Estimates, from a fitted model

For each compound: ML-estimated volume resistivity [μΩ cm]; ML-estimated Debye temperature Θ_D [K]
Pbcm SmCrSb3 = 102 220
P63/mmc AsPd = 39.0 240
AlCu2V = 42.0 360
Co2CuGa = 13.9 380
Ba2Ge4Ir5 = 130 230
Pnma GeNbPd = 137 320
C3Nb4 = 53 610
Ag0.375Co0.875Ge = 45.6 360
Tm(RhGe)2 = 49.5 310
Na2Rh3S5Ti4 = 196 330
ScV6Si6 = 97 680
ScAs4 = 106 310
CsFe4PrSb4 = 223 230
RhSi2 = 24.2 390
Cs(RhTe)2 = 152 150
B2CFe2Pr = 92 500